formula  space group  functional  shear modulus G [GPa]
triclinic CaMgNb₂O₇  P1̄  ML-DFT (r2SCAN)  58
hexagonal TiTaGeC  P6̄m2  ML-DFT (r2SCAN)  98
ZnBeO2  I-42d  ML-DFT (r2SCAN)  87
tetragonal Mg₂CoAl₈  P4/mmm  ML-DFT (r2SCAN)  52
hexagonal Ca₂NiSi₃  P6̄2m  ML-DFT (r2SCAN)  52
tetragonal Cr₅C₈  P4₃2₁2  ML-r²SCAN+U  171
monoclinic PbSn₆GeS₈  Cm  ML-r²SCAN+rVV10  19.3
monoclinic TiTa₂S₄  C2/m  ML-DFT (r2SCAN)  68
orthorhombic La₃P  Pnma  ML-r²SCAN+rVV10  20.7
tetragonal Ti₈Si₇BPd₁₆Pt₈  I4/mmm  ML-DFT (r2SCAN)  73
tetragonal HoHfInAgGeRh₂  P4/nmm  ML-DFT (r2SCAN)  44.4
NaVCl6  C2/c  ML-r²SCAN+rVV10  8.8
cubic Mg₃Mn₂Ga₁₈  Fd3̄m  ML-DFT (r2SCAN)  28.9
tetragonal plutonium oxide chloride  P4/nmm  ML-r²SCAN+U  38.5
trigonal Y₃Ca₂Ni₄Fe₂P₆  P3̄1m  ML-DFT (r2SCAN)  64
trigonal Ba₈RhPt₂Sb  P3  ML-DFT (r2SCAN)  8.8